Machine-learning estimates, not calculations

δ-NbN(100)/Al(100) interface by surrogate r2SCAN+rVV10 => W_sep 1.6 J m⁻²
P-3m1 Sm2O2S(01-11) on Pnma MoO3(100) by surrogate r2SCAN+rVV10 => W_sep 0.8 J m⁻²
P4/mbm Hf3Si2(110) on Cmcm VB(010) by surrogate r2SCAN+rVV10 => W_sep 5.1 J m⁻²
P4/mmm Sr2Nb5O9(001) on I41/amd YSi2(001) by surrogate r2SCAN+rVV10 => W_sep 1.5 J m⁻²
ZrH2(101)/ScAl3(100) interface by surrogate r2SCAN+rVV10 => W_sep 2.4 J m⁻²
R-3m RbLuSe2(0001) on P-3m1 CaCd2Sb2(01-11) by surrogate r2SCAN+rVV10 => W_sep 0.2 J m⁻²
TaNi2(110)/Hf3Si2(111) interface by surrogate r2SCAN+rVV10 => W_sep 4 J m⁻²
LaCd(100)/Cs2S3(010) interface by surrogate r2SCAN+rVV10 (remark: this method failed a lab check: work of separation) => W_sep 2.4 J m⁻²